# Output of a DFT surrogate for possibly hypothetical materials (not first-principles results)

Crystal & Functional & Rigid work of separation [J/m^2] \\
\hline
1L α-In$_{2}$Se$_{3}$ (tetrahedral In down) on a TiC (100) electrode & ML-r²SCAN+rVV10 & 0.34 \\
1L HfS$_{2}$ on a Zn (0001) electrode & ML-r²SCAN+rVV10 & 0.47 \\
1L SnSe$_{2}$ on a TiC (100) electrode & ML-r²SCAN+rVV10 & 0.62 \\
1L PtS$_{2}$ on an Au (111) electrode & ML-r²SCAN+rVV10 & 0.74 \\
1L α-In$_{2}$Se$_{3}$ (tetrahedral In down) on a Mo (111) electrode & ML-r²SCAN+rVV10 & 4.82 \\
1L MoSSe (S side down) on a ZrSiS electrode & ML-r²SCAN+rVV10 & 0.31 \\
1L PdSe$_{2}$ on a Ta$_{2}$Se electrode & ML-r²SCAN+rVV10 & 0.37 \\
monolayer SnO on TaC(100) & ML-r²SCAN+rVV10 & 0.74 \\
1L PbI$_{2}$ on a VTe$_{2}$ electrode & ML-r²SCAN+rVV10 & 0.20 \\
1L TiS$_{3}$ on a HfSiS electrode & ML-r²SCAN+rVV10 & 0.33 \\
1L MoSSe (S side down) on a Nb$_{2}$CS$_{2}$ electrode & ML-r²SCAN+rVV10 & 0.35 \\
monolayer Bi2Se3 on TiTe2 & ML-r²SCAN+rVV10 & 0.25 \\
1L MoSi$_{2}$N$_{4}$ on a Sn (100) electrode & ML-r²SCAN+rVV10 & 0.32 \\
1L Bi$_{2}$Se$_{3}$ on a 1T-TaSe$_{2}$ electrode & ML-r²SCAN+rVV10 & 0.26 \\
monolayer antimonene on W(110) & ML-r²SCAN+rVV10 & 1.86 \\
1L InSe on an Ir (111) electrode & ML-r²SCAN+rVV10 & 0.91 \\
monolayer MoS2 on TiC(100) & ML-r²SCAN+rVV10 & 0.47 \\
1L WSSe (Se side down) on a Cu$_{3}$Au (111) electrode & ML-r²SCAN+rVV10 & 0.65 \\
1L antimonene on a V (110) electrode & ML-r²SCAN+rVV10 & 1.89 \\
1L MoSi$_{2}$N$_{4}$ on a Sb (0001) electrode & ML-r²SCAN+rVV10 & 0.24 \\
1L antimonene on a Pt$_{3}$Sn (111) electrode & ML-r²SCAN+rVV10 & 1.66 \\
1L SnO on a graphite electrode & ML-r²SCAN+rVV10 & 0.22 \\
monolayer MoTe2 on Sn(100) & ML-r²SCAN+rVV10 & 0.42 \\
1L WSe$_{2}$ on a TiS$_{2}$ electrode & ML-r²SCAN+rVV10 & 0.31 \\